Estimated by a model fitted to DFT

| compound | method | remark | ideal work of separation (W_sep) [J m-2] |
|---|---|---|---|
| P-6m2 NbN(10-10) on P42/nmc HfO2(001) | ML-r2SCAN+rVV10 | this method failed a lab check: work of separation | 0.8 |
| BaS₃ (100) (P-42₁m) covered by AlN (10-10) (P6₃mc) | ML-r2SCAN+rVV10 | - | 0.8 |
| Nb₅Te₄ (110) (I4/m) covered by PdHg (110) (P4/mmm) | ML-r2SCAN+rVV10 | - | 1 |
| P213 PtAl(111) on P63/mmc BN(0001) | ML-r2SCAN+rVV10 | this method failed a lab check: work of separation | 0.6 |
| Bi₂O₂Se (103) (I4/mmm) covered by ZrSe₃ (001) (P2₁/m) | ML-r2SCAN+rVV10 | - | 0.4 |
| TbZn (100) (Pm-3m) covered by TiB (210) (Pnma) | ML-r2SCAN+rVV10 | - | 3.1 |
| MgSiAs₂ (101) (I-42d) covered by SnF₃ (100) (Fm-3m) | ML-r2SCAN+rVV10 | - | 0.9 |
| MgAg (110) (Pm-3m) covered by Ir₃Si (101) (I4/mcm) | ML-r2SCAN+rVV10 | - | 3.4 |